Rough figures, taken from calculations and perturbed at random.

If you need the electron barrier for Ru(0001)/CuAlO2(01−12), approximate r2SCAN+rVV10 with HSE06 band edges gives about 2.10 eV.
The short answer is that the approximate r2SCAN+rVV10 with HSE06 band edges electron barrier for a W(100) [Pm-3n] contact on CaNb2O6(010) [Pbcn] (remark: this method failed a lab check: a barrier's change between two metals on one substrate) is 0.7 eV.
Q: What is the approximate r2SCAN+rVV10 with HSE06 band edges electron barrier for Fm-3m LaH2(110) on Ia-3 Sc2O3(110) (remark: this method failed a lab check: a barrier's change between two metals on one substrate)? A: about 1.29 eV.
Estimated electron barrier for ScSi on AlGaN2(0001) (remark: this method failed its lab check) (approximate r2SCAN with HSE06 band edges): 0.4 eV.
Entry for Tb on GaN(10-10) (remark: this method failed its lab check; 4f levels left out): approximate r2SCAN with HSE06 band edges electron barrier = about 1.56 eV.
Approximate r2SCAN with HSE06 band edges puts the electron barrier for Lu3Si5 on diamond(111) (remark: this method failed its lab check) at about 3.9 eV.
The electron barrier obtained with approximate r2SCAN with HSE06 band edges for a Sc3RuC4/c-BN(110) Schottky junction (remark: this method failed its lab check) is 2.7 eV.
The table lists the approximate r2SCAN+rVV10 with HSE06 band edges electron barrier for a NbPd3(001) [I4/mmm] contact on CuInS2(101) [I-42d] (remark: this method failed a lab check: a barrier's change between two metals on one substrate) as 0.71 eV.
For a NiBi2/Ge(001) Schottky junction (remark: this method failed its lab check), we find the approximate r2SCAN with HSE06 band edges electron barrier to be 0.72 eV.
For a Ta2AlC/CdTe(001) Schottky junction (remark: this method failed its lab check), approximate r2SCAN with HSE06 band edges gives the electron barrier as 0.5 eV.
Next is a NbPd3/AlSb(110) Schottky junction (remark: this method failed its lab check), where approximate r2SCAN with HSE06 band edges puts the electron barrier at 1.0 eV.
We report the approximate r2SCAN with HSE06 band edges electron barrier for a ZrB12/α-Ga2O3(0001) Schottky junction (remark: this method failed its lab check) as about 1.27 eV.
For a system consisting of Co(0001)/PbWO4(001), the approximate r2SCAN+rVV10 with HSE06 band edges electron barrier is 1.27 eV.
System: a RuAl(110) [Pm-3m] contact on Ba2TiO4(10-1) [P21/c] (remark: this method failed a lab check: a barrier's change between two metals on one substrate); functional: approximate r2SCAN+rVV10 with HSE06 band edges; electron barrier: 2.1 eV.
